Predictions of a model fitted to DFT for known or invented materials (not simulated directly).

ML-r²SCAN run on Ba2Sb2TiS5 (C2/c) finished: ionic permittivity = 13.8
ML-r²SCAN run on Sr3AlP3 (Pnma) finished: ionic permittivity = 8.0